Within ML-r2SCAN+rVV10 with HSE06 band edges, Fm-3m NbN(100) on P-42m AgIn5Se8(001) (remark: this method failed a lab check) is found to have a hole barrier of 1.20 eV.
Within ML-r2SCAN+rVV10 with HSE06 band edges, cubic Au (111) on a triclinic In₄Sn₃O₁₂ (001) substrate (remark: this method failed a lab check) is found to have a hole barrier of 2.61 eV.
Within ML-r2SCAN+rVV10 with HSE06 band edges, cubic Ag (100) on an orthorhombic RuSb₂ (010) substrate (remark: this method failed a lab check) is found to have a hole barrier of 0.59 eV.
Within ML-r2SCAN+rVV10 with HSE06 band edges, tetragonal Ta₅Ge₃ (110) on a cubic RbCl (100) substrate (remark: this method failed a lab check) is found to have a hole barrier of 5.37 eV.